A machine-learned model estimated all of the following values to approximate the stated functional; they are not calculations or measurements. Some random noise has been added.

Note that the estimated r2SCAN interfacial dopant segregation energy for substitutional Te sitting between the Ti2Cu3 (relaxed from COD 1525232) film and the Si(110) surface (remark: an idealized interface) is -2.0 eV.
[estimated HSE06] The interstitial trapping energy for a vacant site bordered by four S in substitutional positions in Ge with a single Zr interstitial attached (remark: all defects neutral) is about 3.2 eV.
The relaxed adhesion energy (work per area to split the interface, minimized over which surface keeps the impurity) for rock salt-type TaN(001) coated with Ir(111), with a sheet density of 1.2e15 Cl atoms per cm² at the boundary (remark: not checked against measurements), according to estimated r2SCAN, is 0.3 J/m2.
Entry for an extra vanadium atom between lattice sites at the interface that Si(110) forms with Be (remark: an idealized interface): estimated r2SCAN best-site segregation energy (interface minus semiconductor interior) = about -2.22 eV.
Turning to the Zn_i defect trapped by a single CV defect in Ge (Fd-3m) (remark: all defects neutral), the estimated HSE06 interstitial-to-cluster binding energy amounts to 5.10 eV.
In estimated r2SCAN, the bulk-to-interface segregation energy associated with Ga occupying one Si site at the buried interface of amorphous Hf0.9Si0.1O1.45N0.36-covered SiGe(001) (remark: an idealized interface; a learned potential made the glass) is about 0.7 eV.
Estimated r2SCAN | the Ni(111)/α-silicon nitride-type Si3N4(0001) stack with Mn at 3/4 monolayer coverage between the layers (remark: not checked against measurements) | relaxed work of separation (cost per unit area of detaching the film, with the impurity on the more favourable face) | 3.06 J/m²
We consider a defect pair in α-quartz SiO2 with substitutional Ca on the Si site next to an extra Pt atom between lattice sites, for which the estimated HSE06 complex binding energy (sum of the two neutral formation energies minus that of the neutral pair) is 7.19 eV.
The predicted pair stabilization energy (energy saved by combining two neutral defects into a neutral complex) for a complex of a single Cl interstitial and one Co atom in place of a host Ge atom at nearest-neighbour separation in Ge (Fd-3m), using estimated HSE06, is 0.9 eV.
With the estimated r2SCAN functional, the dopant segregation energy for an interstitial H atom in the interfacial region of amorphous Ca0.8Ge0.2O1.2/SiGe(001) (remark: an idealized interface; a learned potential made the glass) works out to about -1.2 eV.
The estimated HSE06 result for the trapping energy (energy released when the neutral cluster binds one more neutral interstitial) of the vanadium interstitial bound to a cluster of one As substituted next to a vacancy in germanium is 3.7 eV.
Method: estimated r2SCAN; property: segregation energy per atom (most stable interface position minus a position inside the semiconductor); structure: an interface between amorphous HfO2 and Si(001) containing a substitutional Bi atom (remark: an idealized interface; a learned potential made the glass); value: -0.4 eV.
For the attachment energy (one extra neutral interstitial joining a neutral cluster, positive if bound) for an extra Au atom between lattice sites trapped by a vacancy with four Zn on neighbouring lattice sites in germanium, the estimated HSE06 value is 4.0 eV.
Turning to the Ag(111)/spinel-type MgAl2O4(001) stack with O at an areal density of 3.1 nm^-2 between the layers (remark: not checked against measurements), the estimated r2SCAN relaxed adhesion energy (work per area to split the interface, minimized over which surface keeps the impurity) amounts to 0.88 J/m².
The short answer is that the estimated r2SCAN bulk-to-interface segregation energy for one Co atom in an interstitial position at the boundary between Si(110) and a film of VN (remark: an idealized interface) is -1.09 eV.
The pair stabilization energy (energy saved by combining two neutral defects into a neutral complex) that estimated HSE06 assigns to a defect pair in SiGe, ordered as zinc blende (the real alloy is random) with the vanadium-on-Si substitution next to the Zn_i defect is 3.0 eV.
Turning to the Na(110)/Ti-ended Mn5Si3-type Ti5Si3(10-11) interface with 11.5 C atoms per square nanometre (remark: this method has passed no lab check, and failed one on pairs that react), the estimated r2SCAN+rVV10 relaxed interfacial work of separation amounts to 1.1 J/m².
